ML-r2SCAN gives the (1 1 0) face of Zn3Y4Sr3 (P42/mnm) a meta-GGA (r2SCAN) adsorption energy for *F of -3.34 eV. ML-r2SCAN predicts that CdLaAlO4 (Cmcm) has an enthalpy of formation of -2.87 eV atom⁻¹. ML-r²SCAN+U predicts that V2RuMgO8 (P-1) has a predicted bandgap of 0.64 eV. ML-r²SCAN+rVV10 with HSE06 band edges predicts that the 1L MoSe2/Sc(10-10) interface (remark: this method failed a lab check) has an electron injection barrier of 0.95 eV. ML-r2SCAN predicts that Sc2GdN3 (P-3m1) (T = 300 K) has a phonon thermal conductivity of the isotopically pure crystal of 12.1 W/(m K). ML-r²SCAN+rVV10 with HSE06 band edges predicts that the RbLuSe2(11-20) [R-3m]/Al2O3(01-12) [R-3c] interface, lattice match 2 has a valence band offset ΔE_v (positive if lower in Al2O3) of 3.21 eV. ML-r2SCAN gives PaKAs2 (P63/mmc) a compression modulus of 43.6 GPa. ML-RPBE predicts that the (11-20) face of IrCa4O6 (R-3c) has a RPBE-calculated hydrogen adsorption energy ΔE_H* of -0.82 eV. ML-r2SCAN gives the (001) surface of V2PbO (P4/nmm) an E_vac − E_F of 4.19 eV. ML-r²SCAN+rVV10 predicts that the 1L BiOCl/Nb(110) interface has a work of separation without relaxation of 1.04 J/m2. ML-r²SCAN+rVV10 with HSE06 band edges predicts that the 1L ZrSe3/Ta2Se interface (remark: this method failed a lab check) has an electron injection barrier of 0.44 eV. ML-r2SCAN predicts that AlAg2BO4 (P21/c) has a static dielectric constant of 9.5.